Estimates for ideal, clean interfaces

When Pnma CaTiO₃ (010) covered by Pnma GdScO₃ (100) is calculated with ML-r2SCAN+rVV10, the work of separation is 1.74 J m-2.
We ran ML-r2SCAN+rVV10 on Pm-3n Nb3Pt(100) on P-43m Cu3NbSe4(100) (remark: this method failed a lab check: work of separation) and found that its work of separation is 1.98 J m-2.
When P3121 BiPO4(10-10) on P212121 Rb2S5(001) is calculated with ML-r2SCAN+rVV10, the work of separation is 0.51 J m-2.
We ran ML-r2SCAN+rVV10 on Im-3m W (100) covered by P4₁32 Nb₃Al₂C (100) and found that its work of separation is 6.07 J m-2.
When Imma BaAg₂ (011) covered by Im-3m W (110) is calculated with ML-r2SCAN+rVV10, the work of separation is 2.08 J m-2.
We ran ML-r2SCAN+rVV10 on P4/nmm LaOCl(001) on P42/nmc HfO2(001) and found that its work of separation is 0.29 J m-2.
When P6₃/mmc BN (0001) covered by I4/mcm Ta₂Ni (110) is calculated with ML-r2SCAN+rVV10 (remark: this method failed a lab check: work of separation), the work of separation is 1.22 J m-2.
When Pnma TcP₃ (100) covered by P6₃/m Nb₃S₄ (10-10) is calculated with ML-r2SCAN+rVV10 (remark: this method failed a lab check: work of separation), the work of separation is 1.61 J m-2.
When I4₁md NbAs (001) covered by Im-3m W (110) is calculated with ML-r2SCAN+rVV10, the work of separation is 4.98 J m-2.
When F-43m SiGe(110) on P-4m2 Si3Ge(112) [diamond structure (110)] is calculated with ML-r2SCAN+rVV10, the work of separation is 3.35 J m-2.
When Fm-3m Pt(100) on P21/c NdSe2(100) is calculated with ML-r2SCAN+rVV10 (remark: this method failed a lab check: work of separation), the work of separation is 2.19 J m-2.
We ran ML-r2SCAN+rVV10 on P-62m CaAgAs(10-10) on P63mc CdSe(10-10) and found that its work of separation is 1.3 J m-2.
We ran ML-r2SCAN+rVV10 on Pnma IrSi (101) covered by P4/mmm TaRu (101) and found that its work of separation is 4.55 J m-2.
When Cmce Ga (001) covered by Fm-3m NiSi₂ (110) is calculated with ML-r2SCAN+rVV10, the work of separation is 1.55 J m-2.
When P6₃mc CuI (10-10) covered by R-3m RbDyS₂ (0001) is calculated with ML-r2SCAN+rVV10, the work of separation is 0.3 J m-2.
When Pmc21 AlInN2(100) [wurtzite (11-20)] on P-4m2 Si3Ge(110) [diamond structure (100)] is calculated with ML-r2SCAN+rVV10, the work of separation is 2.32 J m-2.
When P63/mmc Ru(10-11) on P63/mmc Cr2AlC(0001) is calculated with ML-r2SCAN+rVV10, the work of separation is 6.25 J m-2.
When R-3m Ca₂PI (10-14) covered by Im-3m Cr (110) is calculated with ML-r2SCAN+rVV10 (remark: this method failed a lab check: work of separation), the work of separation is 1.6 J m-2.
When P2₁3 PdGa (100) covered by Fm-3m LaH₂ (111) is calculated with ML-r2SCAN+rVV10, the work of separation is 2 J m-2.
We ran ML-r2SCAN+rVV10 on Pnnm NiSb2(010) on Fm-3m NiSi2(110) and found that its work of separation is 1.48 J m-2.
We ran ML-r2SCAN+rVV10 on P6/mmm LaGa2(10-12) on P42/mnm MnO2(100) (remark: this method failed a lab check: work of separation) and found that its work of separation is 2.82 J m-2.
We ran ML-r2SCAN+rVV10 on I222 Ag₂BaSnS₄ (100) covered by P-3m1 Mg₃Sb₂ (0001) and found that its work of separation is 0.49 J m-2.
We ran ML-r2SCAN+rVV10 on F-43m BeTe (110) covered by Cmcm YSi (010) (remark: this method failed a lab check: work of separation) and found that its work of separation is 0.87 J m-2.
When P-3m1 ThCu2P2(0001) on R-3m NiBr2(0001) is calculated with ML-r2SCAN+rVV10, the work of separation is 0.37 J m-2.